# Neural-network predictions for known or invented materials (not first-principles results)

Crystal  Symmetry  Case  Method  Remark  Result
Nb$_3$Pb/GaAs(100)  -  -  ML-r2SCAN with HSE06 band edges  this method failed a lab check  Schottky barrier Φ$_n$ 0.65 eV
ordered Al$_{0.125}$Ga$_{0.875}$AgHgPd  P$\bar{3}$m1  -  ML-r2SCAN+rVV10  -  bulk modulus K 106 GPa
BeCrH$_5$(10$\bar{1}$)  P2$_1$  -  ML-r2SCAN meta-GGA  -  ionization potential 5.69 eV
In0.125Al0.125Ga0.75As/In0.1875Ga0.8125As0.3125P0.6875 on GaAs(001)  -  -  ML-HSE06 + spin-orbit coupling  this method failed a lab check  band offset VBM(In$_{0.125}$Al$_{0.125}$Ga$_{0.75}$As) − VBM(In$_{0.1875}$Ga$_{0.8125}$As$_{0.3125}$P$_{0.6875}$) 0.24 eV
Th$_3$Zr$_2$Sn$_3$P$_8$  Pbcn  -  ML-r2SCAN meta-GGA  without LO-TO splitting  highest optical phonon frequency at Γ 343 1/cm
amorphous Hf$_{0.68}$Al$_{0.26}$Zr$_{0.06}$O$_{1.41}$N$_{0.31}$  -  -  ML-r2SCAN+rVV10  a learned potential made the glass  formation energy per atom (E$_{form}$) -3.22 eV atom⁻¹
SrSnO$_3$/AgTa$_x$Nb$_{1-x}$O$_3$ (x = 0.25) heterojunction, coherently strained to (001)-oriented BiInO$_3$  -  -  an ML model of a dielectric-dependent hybrid + spin-orbit coupling  this method failed a lab check  band offset CBM(AgTa$_{0.25}$Nb$_{0.75}$O$_3$) − CBM(SrSnO$_3$) -0.51 eV
Hg$_{0.0625}$Cd$_{0.9375}$S$_{0.25}$Se$_{0.75}$/InAs$_{1-x}$Sb$_x$ (x = 0.125) heterojunction, coherently strained to (001)-oriented ZnTe  -  -  ML-HSE06 + spin-orbit coupling  this method failed a lab check  band offset CBM(InAs$_{0.875}$Sb$_{0.125}$) − CBM(Hg$_{0.0625}$Cd$_{0.9375}$S$_{0.25}$Se$_{0.75}$) -0.22 eV
Sr3Ir3Zn  Cmcm  -  ML-r2SCAN meta-GGA  -  free-carrier plasma frequency 2.64 eV
Mg$_4$Mn$_3$Rh(100)  P4/mmm  -  ML-r2SCAN meta-GGA  -  γ$_{surf}$ 1.22 J/m²
Zr$_6$ScAl$_2$Sb$_4$N  Cmce  -  ML-r2SCAN meta-GGA  without LO-TO splitting  highest optical phonon frequency at Γ 506 1/cm
MgI$_2$(0001) [P$\bar{3}$m1]/Ge$_4$As$_2$Te$_7$(0001) [R$\bar{3}$m]  -  -  ML-r2SCAN+rVV10  this method failed a lab check  work of separation (WoS) 0.21 J/m²
TiN/GaN(000$\bar{1}$)  -  -  ML-r2SCAN meta-GGA  -  specific interface energy γ$_i$ 1.13 J/m²
CaNb$_2$O$_4$(021)  Cmm2  -  ML-r2SCAN+D4  -  ionization potential 3.26 eV
TaZnCo(110)  Imma  -  ML-r2SCAN meta-GGA  -  vacuum work function 4.32 eV
Ir  Fm$\bar{3}$m  gallium dissolved at low concentration  ML-r2SCAN meta-GGA  -  heat of solution ΔH$_{sol}$ from the pure element -0.46 eV